Estimates, from a fitted model

Columns: ML-estimated room-temperature thermal conductivity [W/(cm K)]; ML-estimated Debye temperature θ_D [kelvin]
K3CeS3 | 0.013 238
Ba3.1Tb0.9Bi3 | 0.0071 148
Y0.995Sm0.005VO4 | 0.10 474
Pb0.3Sr0.7F2 | 0.015 312
Sb2Se0.19Te2.81 | 0.010 167
GdCl3O9 | 0.020 267
Cs2Lu2Bi2O7 | 0.009 210
Na2CoN4O12 | 0.017 307
V9Sb7 | 0.037 269
Rb2SbF7 | 0.014 196
Ba6Gd1.5Sm0.5Ti4O17 | 0.015 397
Ca2.92Fe0.08Al2Si3O12H0.28 | 0.059 809
Sr4HfZr2MoO12 | 0.030 491
HgTeO4 | 0.040 263
BaB4O6F2 | 0.024 426
PtRuP | 0.39 332